Surrogate-model predictions

At the surrogate r2SCAN+rVV10 level, Fm-3m NaH(100) on I4/mmm Ba2ZrS4(001) shows a separation work of 0.32 J/m2.
According to surrogate r2SCAN+rVV10, the monoclinic Ti8Se3 (20-1)/cementite-type Cr3C (010) interface has a separation work of 5.26 J/m2.